Neural-network predictions for possibly hypothetical materials.

[ML-HSE06 with spin-orbit coupling where it matters, over all directions] Ge2N3H (No. 36): mean electron effective mass = 0.33 m_e
[ML-r2SCAN+rVV10 with HSE06 band edges] triclinic Ca2V2O7(001) covered by rhombohedral MgAl2Se4(0001): valence offset (film less substrate) = 2.37 eV
[ML-r2SCAN+rVV10] Co(0001) deposited on B-terminated VB2(0001) (remark: this method failed a lab check): work of separation = 4.49 J/m²
[ML-r2SCAN with HSE06's shift] a-Al22.8Mg15.1B5.2O57 (remark: a learned potential made the glass; this method failed a lab check): estimated Tauc gap = 5.25 eV
[ML-r2SCAN+rVV10] AuPd2Sb (Fm-3m): shear modulus = 19.9 GPa
[ML-DFT (r2SCAN)] Cs6LuInAs4 (No. 72): mean electron effective mass = 0.31 m_e
[ML-hybrid DFT (HSE06)] La3YSi4O14(102) surface (No. 1), from the bulk band edges: ionization energy = 7.69 eV
[ML-r2SCAN+U] CaCu(CO3)2 (No. 2): estimated band gap = 2.15 eV
[ML-DFT (r2SCAN)] KUO2(NO3)3 (No. 167), single K ↔ U site swap, charge: 0: energy to exchange two nearby atoms = 6.98 eV
[ML-r2SCAN+rVV10 with HSE06 band edges] Ruddlesden-Popper Ba2ZrS4(001) covered by tetragonal Ti5Si4(001) (remark: this method failed a lab check): electron barrier = -0.74 eV
[ML-DFT (r2SCAN)] Ba2ScAlO5(10-1) surface (No. 10): ionization energy = 4.66 eV
[ML-r2SCAN+rVV10 with HSE06 band edges] TiO2(100) [P4_2/mnm] covered by trigonal MgAl2C2(0001): valence offset (film less substrate) = 2.70 eV